Estimates, from a fitted model

For each compound: ML-estimated formation energy [eV/atom]; ML-estimated Youngs modulus [GPa]; ML-estimated bulk modulus B [GPa]; ML-estimated room-temperature thermal conductivity [W/mK]; ML-estimated average volume per atom [Å³/atom]
NbPd0.53Cu1.47 | -0.15 199 184 38.3 14.13
PrOF (P4/nmm) | -4.15 147 120 4.58 15.23
Rb3In2Ge2Br7Cl6 | -1.32 16.0 12.3 0.431 32.7
Ba<sub>6</sub>Fe<sub>11</sub>F<sub>34</sub> | -3.10 67 61 1.69 14.18
CS | 0.37 6.7 4.15 7.1 24.1
Mo<sub>2.06</sub>S<sub>0.6</sub>Se<sub>2.4</sub> | -0.65 80 59 2.47 19.73
CeBrO | -3.29 79 53 2.46 21.3
ordered Ca<sub>0.8</sub>Sr<sub>0.2</sub>F<sub>2</sub> | -4.24 99 79 4.26 13.98
MgZn<sub>2</sub>SbP | -0.39 69 59 2.14 20.9
MgSi5 | -0.01 124 82 7.1 19.13
Rb<sub>4</sub>Zn<sub>3</sub>MoO<sub>8</sub> | -1.91 57 52 1.25 17.67
Bi2Se0.47Te2.53 | -0.18 48.9 37.1 1.08 33.1
Hf2O(AsO4)2 (C2/m) | -2.61 145 110 7.5 13.62
Li2SnH6 | -0.07 41.3 19.3 2.70 10.38
Co<sub>2</sub>S | -0.32 171 154 4.15 12.16
Ca2O | -2.14 42.1 41.1 78 24.9
RbReS<sub>4</sub> | -0.68 19.3 14.9 1.65 27.1
LiEuBF<sub>6</sub> | -3.55 56 42.2 1.99 12.57
SeWNI<sub>4</sub>F<sub>5</sub> | -1.14 17.0 13.4 0.72 25.3
K<sub>2</sub>CdCl<sub>4</sub> | -1.91 22.6 18.8 1.17 28.9
Li<sub>2</sub>ZnO<sub>2</sub> | -1.98 139 90 7.8 9.70
Rb3Ge2Pd2F15 | -2.52 44.3 37.6 1.39 15.67
NaCoCl3 | -1.46 24.0 21.6 1.33 22.5
Li<sub>8</sub>Ce<sub>6</sub>Ge<sub>11</sub>C<sub>3</sub> | -0.58 100 69 2.14 18.62